Compound  Symmetry  System  Functional  Remark  Result
Sr2TiMoO6  Pm  -  ML-r2SCAN  -  bulk modulus 181 GPa
Sc6Hf25GeC32  Pm-3m  -  ML-PBEsol  -  modulus of rigidity (G) 170 GPa
Si (111) contacted by Fe3Ge, with Mg segregated at the interface  -  -  ML-r2SCAN  -  interfacial energy per unit area (γ_int) 1.4 J m-2
Ni5Ca6  C2/m  (100) face  ML-RPBE  -  H adsorption energy (RPBE) -0.6 eV
Be14ZnCdO16  P21  -  ML-r2SCAN  -  hole eff. mass 2.7 m0
SiO2/HfO2 (amorphous, oxide dipole layer with Tb/Ba = 75/25)  -  -  ML-r2SCAN  a learned potential made the glass; this method failed a lab check; the HfO2 is largely crystalline  ΔV_T -0.72 V
LaGe on Ge(110)  -  -  ML-r2SCAN with HSE06 band edges  this method failed a lab check  Φ_Bn 0.6 eV
AlYSiTe  P3m1  (10-10) face  ML-r2SCAN  -  VBM depth below vacuum 4.6 eV
Rb5BiTe2Au2  Cc  (22-1) face, from the bulk band edges  ML-r2SCAN+rVV10  -  VBM depth below vacuum 3.2 eV
Ir (111)/SrTiO3 (100) interface  -  -  ML-r2SCAN+rVV10  this method failed a lab check  work of separation per unit area 1.8 J m-2
amorphous Pd59Al32Zr9 oxide  -  -  ML-r2SCAN  a learned potential made the glass  static k value 14
Ru(0001) on TiSi-ended Ti5Si3(10−11) (Mn5Si3 structure)  -  -  ML-r2SCAN+rVV10  this method failed a lab check  interface separation energy 4.6 J m-2
C2/c Cu6Sn5(001) on Fm-3m SrSe(100)  -  -  ML-r2SCAN+rVV10 with HSE06 band edges  this method failed a lab check  Φ_Bn 1.1 eV
Bi3AgSr4O12  Im-3m  -  ML-HSE06  -  estimated band gap 0.0 eV
CsF (100)/B6O (0001) interface  -  -  ML-r2SCAN+rVV10  this method failed a lab check  work of separation per unit area 0.4 J m-2
Hf3Ba on Al2O3  -  -  ML-r2SCAN  a learned potential made the glass  unrelaxed work of separation 2.2 J m-2
crystalline Hf3TiC4 on HfO2  -  -  ML-r2SCAN  a learned potential made the glass  unrelaxed work of separation 1.9 J m-2
MoAl4ScMg2Ca2  P6_3/mmc  (11-21) face  ML-r2SCAN  -  work function Φ 3.5 eV
monolayer ZrS3 on Ti3C2Cl2  -  -  ML-r2SCAN+rVV10 with HSE06 band edges  this method failed a lab check  Φ_Bn 0.2 eV
FeSb3O6  R3c  at 300 K  ML-r2SCAN+U+rVV10  -  κ_lat without phonon-isotope scattering 2.1 W/m-K
Sn2S3  P2_1/m  -  ML-r2SCAN and r2SCAN+rVV10  -  ε_∞ 10
Ag4ZrHfCaSrSe8  P2_1  -  ML-r2SCAN  -  hole eff. mass 0.5 m0
Ti3GaN4  P3m1  -  ML-r2SCAN  -  formation enthalpy -1.5 eV per atom
Ta16Ba3O23  Cmmm  neutral tantalum vacancy defect, Ta-rich  ML-r2SCAN  -  defect formation enthalpy ΔH_f 1.8 eV